These calculated values have been blurred a little, so none is exact.

With exchange and correlation described by approximate r2SCAN with HSE06 band edges, the p-type Schottky barrier height for the largely disordered AgPb/amorphous ZrO₂ interface (remark: a learned potential made the glass; doubtful) is about 3.6 eV.
This section concerns La2Ni3 on 4H-SiC(0001) (remark: this method failed its lab check), whose p-type Schottky barrier height in approximate r2SCAN with HSE06 band edges is about 2.47 eV.
For a system consisting of Fe3Si on Si(110), with segregated Er (remark: this method failed its lab check; 4f levels left out), the approximate r2SCAN with HSE06 band edges p-type Schottky barrier height is 0.71 eV.
The table lists the approximate r2SCAN+rVV10 with HSE06 band edges p-type Schottky barrier height for Ti₂O(011̄1) on GaP(110) (remark: this method failed a lab check: a barrier's change between two metals on one substrate) as about 0.82 eV.
For ZrSi on top of Ga₂AsSb(001) (remark: this method failed a lab check: a barrier's change between two contacts on one III–V crystal; this method failed a lab check: a barrier's change between two nitrides or other such compounds on Si or Ge), approximate r2SCAN with HSE06 band edges gives the p-type Schottky barrier height as 0.0 eV.
Property: p-type Schottky barrier height; system: ZrRu(111) on CoAsS(010) (remark: this method failed a lab check: a barrier's change between two metals on one substrate); approximate r2SCAN+rVV10 with HSE06 band edges value: 0.6 eV.
Density functional theory with approximate r2SCAN+rVV10 with HSE06 band edges puts the p-type Schottky barrier height for I41md NbP(001) on P21 HfZrO4(001) [ferroelectric hafnia (100)] (remark: this method failed a lab check: a barrier's change between two metals on one substrate) at 3.48 eV.
For MgPd(110) on GdTaO₄(010) (remark: this method failed a lab check: a barrier's change between two metals on one substrate; 4f levels left out), approximate r2SCAN+rVV10 with HSE06 band edges gives the p-type Schottky barrier height as about 4.65 eV.
We report the approximate r2SCAN+rVV10 with HSE06 band edges p-type Schottky barrier height for the Re(0001)–1L GaS interface (remark: this method failed a lab check: a barrier's change between two contacts, against spectra) as about 3.0 eV.
Approximate r2SCAN with hybrid band edges valence band offset (hole barrier) for 1L WS₂ covered by amorphous Zr₀.₉La₀.₁O₁.₄₂N₀.₃₅ (remark: a learned potential made the glass; this method failed its lab check): 0.76 eV.
Checked the approximate r2SCAN with HSE06 band edges p-type Schottky barrier height for Hf2Cu on N-terminated diamond(110) (remark: this method failed its lab check) and got about 2.9 eV.
In the case of TaPt₃ on top of Ge(111) (remark: this method failed its lab check), the p-type Schottky barrier height from approximate r2SCAN with HSE06 band edges is -0.35 eV.
The approximate r2SCAN+rVV10 with HSE06 band edges data give the p-type Schottky barrier height for I4/mmm MoSi2(001) on Pnma LaBO3(101) (remark: this method failed a lab check: a barrier's change between two metals on one substrate) as 4.33 eV.
We consider I4/mcm Cr5B3(001) on Cm AlGa3N4(010) [wurtzite (11-20)] (remark: this method failed a lab check: a barrier's change between two metals on one substrate), for which the approximate r2SCAN+rVV10 with HSE06 band edges p-type Schottky barrier height is about 3.10 eV.
